ML-HSE06 + spin-orbit coupling predicts that the GaSb0.75As0.25/GaAs interface, strained to AlAs0.4375P0.5625 (001) (remark: this method failed a lab check) has a barrier height for electrons going from GaAs0.25Sb0.75 to GaAs of 0.0 eV.

ML-HSE06 + spin-orbit coupling gives the AlSb0.25As0.75/In0.5Al0.5As0.8125Sb0.1875 interface, strained to In0.625Al0.375As (001) (remark: this method failed a lab check) a barrier height for electrons going from AlAs0.75Sb0.25 to In0.5Al0.5As0.8125Sb0.1875 of -0.2 eV.

ML-HSE06 + spin-orbit coupling predicts that the MgTe0.6875S0.3125/CdSe interface, strained to InP (001) (remark: this method failed a lab check) has a barrier height for electrons going from MgS0.3125Te0.6875 to CdSe of -1.5 eV.

ML-HSE06 + spin-orbit coupling gives the In0.375Al0.625P0.9375Sb0.0625/ZnTe0.75S0.25 interface, strained to ZnS0.25Te0.75 (001) (remark: this method failed a lab check) a barrier height for electrons going from In0.375Al0.625P0.9375Sb0.0625 to ZnS0.25Te0.75 of 0.3 eV.

ML-HSE06 + spin-orbit coupling gives AlAs0.5Sb0.5/Ge on InAs(110) (remark: this method failed a lab check) a barrier height for electrons going from AlAs0.5Sb0.5 to Ge of -1.1 eV.

ML-HSE06 + spin-orbit coupling gives the In0.4375Al0.3125Ga0.25P/In0.25Ga0.75As0.1875Sb0.8125 interface, strained to In0.0625Al0.9375P (001) (remark: this method failed a lab check) a barrier height for electrons going from In0.4375Al0.3125Ga0.25P to In0.25Ga0.75As0.1875Sb0.8125 of -0.3 eV.

ML-HSE06 + spin-orbit coupling predicts that the Al0.5625Ga0.4375As0.3125Sb0.6875/Ga0.375Al0.625Sb interface, strained to GaSb (001) (remark: this method failed a lab check) has a barrier height for electrons going from Al0.5625Ga0.4375As0.3125Sb0.6875 to Al0.625Ga0.375Sb of 0.2 eV.

ML-HSE06 + spin-orbit coupling gives the Al0.75In0.25Sb/Al0.25In0.75As interface, strained to AlSb (110) (remark: this method failed a lab check) a barrier height for electrons going from In0.25Al0.75Sb to In0.75Al0.25As of -1.3 eV.

ML-HSE06 + spin-orbit coupling predicts that the GaAs/Sn0.03125Ge0.96875 interface, strained to InP (001) (remark: this method failed a lab check) has a barrier height for electrons going from GaAs to Ge0.96875Sn0.03125 of -0.1 eV.

ML-HSE06 + spin-orbit coupling gives the Ge0.40625Si0.59375/Ge0.21875Si0.78125 interface, strained to Si0.625Ge0.375 (001) (remark: this method failed a lab check) a barrier height for electrons going from Si0.59375Ge0.40625 to Si0.78125Ge0.21875 of -0.2 eV.

ML-HSE06 + spin-orbit coupling predicts that the MgSe0.6875S0.3125/In0.4375Al0.4375Ga0.125As interface, strained to GaSb (001) (remark: this method failed a lab check) has a barrier height for electrons going from MgS0.3125Se0.6875 to In0.4375Al0.4375Ga0.125As of -0.7 eV.

ML-HSE06 + spin-orbit coupling predicts that the Ge0.21875Si0.78125/Sn0.0625Ge0.9375 interface, strained to Si0.28125Ge0.71875 (110) (remark: this method failed a lab check) has a barrier height for electrons going from Si0.78125Ge0.21875 to Ge0.9375Sn0.0625 of 0.2 eV.